Estimates for ideal, clean interfaces

ML-r2SCAN+rVV10 run on Cu2O(111) on 6H SiC(0001)B finished: W_sep = 2.27 J m-2